Estimates for ideal, clean interfaces

film of hexagonal Zr(10-10) on hexagonal AlN(0001)B by surrogate r2SCAN+rVV10 (remark: this method failed a lab check: work of separation) -> work of separation 3.77 J/m2
film of tetragonal VNi3(001) on fluorite-type HgF2(100) by surrogate r2SCAN+rVV10 (remark: this method failed a lab check: work of separation) -> work of separation 3.67 J/m2
film of fcc Co(100) on hexagonal AuSn(10-10) by surrogate r2SCAN+rVV10 -> work of separation 2.49 J/m2
Fm-3m Co2FeAl(111) on Fm-3m RbBr(100) by surrogate r2SCAN+rVV10 (remark: this method failed a lab check: work of separation) -> work of separation 0.36 J/m2